# ML estimates (not simulated directly)

We ran ML-r2SCAN+rVV10 on the SSe₅ (110) surface in #5 and found that its γ_surf is 0.20 J/m².

When BiCuS₂(001) covered by monoclinic HfO₂(11-1) is calculated with ML-r2SCAN+rVV10 (remark: this method failed a lab check), the W_sep is 0.70 J/m².

We ran ML-r2SCAN+rVV10 with HSE06 band edges on α-In₂Se₃ monolayer (tetrahedral In down)/NiSi₂(110) (remark: this method failed a lab check) and found that its n-type Schottky barrier height is 0.57 eV.

We ran ML-HSE06 on the (10-1) surface of Li6LaSm2As3Se10 in P21/m (from the bulk band edges) (remark: 4f levels left out) and found that its ionization potential is 4.80 eV.